crystal  method  remark  electron barrier [eV]
Fm-3m Co(111) on C2/c Li3TaO4(001)  ML-r²SCAN+rVV10 with HSE06 band edges  this method failed a lab check  2.28
Fm-3m Al(111) on P42/mcm AgTaF6(102)  ML-r²SCAN+rVV10 with HSE06 band edges  this method failed a lab check  2.06
Co$_{2}$Si(001)/cubic GeTe(111) contact  ML-r²SCAN+rVV10 with HSE06 band edges  this method failed a lab check  0.28
NbP(001)/KSnAs(10$\bar{1}$0) contact  ML-r²SCAN+rVV10 with HSE06 band edges  this method failed a lab check  0.79
Fm-3m Fe3Al(111) on P2/c InTaO4(010)  ML-r²SCAN+rVV10 with HSE06 band edges  this method failed a lab check  1.26
P63mc MoN(10-11) on R-3m RbLaSe2(0001)  ML-r²SCAN+rVV10 with HSE06 band edges  this method failed a lab check  2.54
Ta$_{2}$Ni(110)/LaYO$_{3}$(001) contact  ML-r²SCAN+rVV10 with HSE06 band edges  this method failed a lab check  2.26
NbSe$_{3}$(001)/BAsO$_{4}$(100) contact  ML-r²SCAN+rVV10 with HSE06 band edges  this method failed a lab check  0.75
LuRh$_{2}$(110)/hexagonal BN(0001) contact, fit 2  ML-r²SCAN+rVV10 with HSE06 band edges  this method failed a lab check  2.12
YMg(111)/K$_{2}$PtS$_{2}$(011) contact  ML-r²SCAN+rVV10 with HSE06 band edges  this method failed a lab check  0.29
ZrGe(001)/SrO(100) contact  ML-r²SCAN+rVV10 with HSE06 band edges  this method failed a lab check  1.15
Ni$_{2}$Si(100)/PbClF(001) contact  ML-r²SCAN+rVV10 with HSE06 band edges  this method failed a lab check  0.87
Pt(111)/Bi$_{2}$Te$_{2}$S(0001) contact  ML-r²SCAN+rVV10 with HSE06 band edges  this method failed a lab check  -0.52
Pd$_{5}$B$_{2}$(100)/Zr$_{3}$GeO$_{8}$(101) contact  ML-r²SCAN+rVV10 with HSE06 band edges  this method failed a lab check  2.19
CaAg(010)/Y$_{2}$Si$_{2}$O$_{7}$(110) contact  ML-r²SCAN+rVV10 with HSE06 band edges  this method failed a lab check  1.15
I4/m Ta4N5(001) on I222 Ag2BaSnS4(001)  ML-r²SCAN+rVV10 with HSE06 band edges  this method failed a lab check  0.37
P-6m2 ZrTe(11-20) on F-43m YNiBi(110)  ML-r²SCAN+rVV10 with HSE06 band edges  this method failed a lab check  0.18
Co$_{2}$Al$_{9}$(001)/cubic LaAlO$_{3}$(110) contact  ML-r²SCAN+rVV10 with HSE06 band edges  this method failed a lab check  0.62
YB$_{6}$(110)/TiO$_{2}$(110) [P4$_{2}$/mnm] contact  ML-r²SCAN+rVV10 with HSE06 band edges  this method failed a lab check  0.45
P63/mmc Ti(10-10) on R-3m RbLaSe2(0001)  ML-r²SCAN+rVV10 with HSE06 band edges  this method failed a lab check  2.63
TaP(001)/Cu2MgSiTe4(110) [I-42m] interface  ML-r²SCAN+rVV10 with HSE06 band edges  this method failed a lab check  0.84
Fd-3m LiGa(100) on Pbca HfO2(010)  ML-r²SCAN+rVV10 with HSE06 band edges  this method failed a lab check  1.28
P63/mmc Ti2AlN(0001) on F-43m AlAs(110), fit 3  ML-r²SCAN+rVV10 with HSE06 band edges  this method failed a lab check  0.54
W$_{2}$C(010)/rhombohedral InSe(0001) contact  ML-r²SCAN+rVV10 with HSE06 band edges  this method failed a lab check  0.42